Machine-learning estimates, not calculations

At the estimated hybrid DFT (HSE06) level, Be_Hf-O_i in monoclinic HfO2 (#14) shows a pairing energy (energy released on pairing) for Fermi level at the host's own trapped hole's level of 0.51 eV.
According to ML-hybrid DFT (HSE06), a vanadium dopant on a C site complexed with a Li interstitial defect in 4H-SiC (#186) has a pairing energy (energy released on pairing) for Fermi level in the middle of the gap of 0.37 eV.